Estimates for ideal, clean interfaces

monazite-structured LaPO4(001)/Pb(001) interface by ML-r²SCAN+rVV10 (remark: this method failed a lab check: a work of adhesion's change between two substrates) -> work of separation 0.4 J/m²
tetragonal Mo2B(101) with a hexagonal Ti5Si3(10-11) overlayer by ML-r²SCAN+rVV10 -> work of separation 5.1 J/m²
cubic BaSe(100) with a hexagonal Nb3Se4(10-10) overlayer by ML-r²SCAN+rVV10 (remark: this method failed a lab check: work of separation) -> work of separation 0.8 J/m²
α-CdP2(100) with an orthorhombic SrH2(100) overlayer by ML-r²SCAN+rVV10 -> work of separation 0.8 J/m²